Note: every value here is a machine-learned estimate of the named method's result; none was calculated or measured. Some random noise has been added.

For the interstitial trapping energy for a single hydrogen interstitial added to a vacancy whose nearest neighbours include one C in diamond-cubic Ge (Fd-3m) (remark: all defects neutral), the estimated HSE06 hybrid DFT value is 3.2 eV.
Estimated HSE06 hybrid DFT predicts the binding energy (positive if they attract) (between neutral defects) for a Fe interstitial complexed with a Ru interstitial in diamond-cubic germanium (Fd-3m) to be 1.1 eV.
Using estimated HSE06 hybrid DFT, we find that the Eb for neutral defects (positive = bound) for a vacancy adjacent to W in an interstitial position (V(Si)–W(i)) in Si-I is 2.6 eV.
Modelling the W_i-Ni_Ge complex in zinc-blende SiGe (F-43m, No. 216, ordered alloy) with estimated HSE06 hybrid DFT, one finds that the binding energy (positive if they attract) (between neutral defects) is 1.5 eV.
The entry for a Li–Nb defect pair (Li_Si–Nb_Si) in silicon records the estimated HSE06 hybrid DFT Eb for neutral defects (positive means attraction) as about 3.24 eV.
In the case of elemental silicon-I containing an interstitial chlorine atom attached to the Se2V cluster (remark: all defects neutral), the binding energy of the added interstitial from estimated HSE06 hybrid DFT is about 3.7 eV.
Estimated HSE06 hybrid DFT predicts the incremental binding energy (separate cluster and interstitial minus the combined complex, all neutral) for an extra palladium atom between lattice sites bound to a monovacancy with four Si substituted in its first shell in α-Ge to be 3.71 eV.
If estimated HSE06 hybrid DFT is used for a magnesium–cobalt defect pair (Mg_Si–Co_Si) in diamond cubic Si, the resulting binding energy (positive if they attract) (between neutral defects) is about 0.9 eV.
For a pair made of Na in an interstitial position and Mn in an interstitial position in diamond cubic Si (Fd-3m), we find the estimated HSE06 hybrid DFT complex binding energy for neutral pair from neutral constituents (positive = bound) to be 1.0 eV.
Going by estimated HSE06 hybrid DFT, the binding energy (positive if they attract) (between neutral defects) for a defect pair of Na at a substitutional site and an interstitial vanadium atom in Si-I should be about 2.5 eV.
Checked the estimated HSE06 hybrid DFT binding energy of the complex for neutral pair from neutral constituents (energy released on pairing) for Ru on Si's site next to Zn on Ge's site in zinc-blende SiGe (F-43m, an ordered alloy) and got 0.4 eV.
Density functional theory with estimated HSE06 hybrid DFT puts the trap binding energy (last interstitial only, all species neutral, positive if trapped) for a vacancy whose nearest neighbours include three C in α-Ge after capturing palladium at an interstitial site at about 3.08 eV.
The estimated HSE06 hybrid DFT result for the complex binding energy for neutral defects (positive = bound) of Cl on Si's site next to Ru on Si's site in diamond cubic Si (Fd-3m) is 2.03 eV.
Q: What is the estimated HSE06 hybrid DFT complex binding energy (> 0 is attractive) for neutral pair from neutral constituents for the In–C complex (In_Ge–C_i) in Ge (germanium)? A: 1.2 eV.
Using estimated HSE06 hybrid DFT, we find that the interstitial trapping energy (energy before capture minus energy after, neutral charge states throughout) for an extra lithium atom between lattice sites trapped by the Sb4V complex in α-germanium is about 0.83 eV.
The table lists the estimated HSE06 hybrid DFT total complex binding energy (summed formation energies of the neutral constituents minus that of the neutral cluster) for a dopant-vacancy complex of composition TeAsV in diamond-cubic germanium as about 3.65 eV.
